Rb2Ni2TeO6 in C2/m, #12 / ML-r2SCAN+U / elastic modulus (E): 107 GPa
NaCaBiF6 in P3, #143 / ML-r2SCAN shifted to the HSE06 gap / Δn (long-wavelength limit): 0.0084
Rb2SrPu3O12 in P-1, #2 / ML-DFT (r2SCAN) / spacing of the two lowest conduction bands in the spin channel of the CBM: 0.07 eV
Nb2CuTe4 in C2/m, #12 / ML-DFT (r2SCAN) / bulk modulus B: 62 GPa
BeZnSn6S8 in P-1, #2 / ML-r2SCAN + spin-orbit coupling / coefficient α of the linear-in-k spin splitting in the conduction band: 0.0000 eV Å
FrMnBr3 in P63cm, #185 / ML-r2SCAN+U+rVV10 / frequency of the highest phonon mode: 212 cm-1
(001)-oriented LaRuB2 surface in Pnma, #62 / ML-DFT (r2SCAN) / directionally averaged tensile surface stress: 1.77 N/m
ZrTi2Ru2 in I4/mmm, #139 / ML-DFT (r2SCAN) / imaginary part of the interband dielectric function at 0.75 eV: 36.6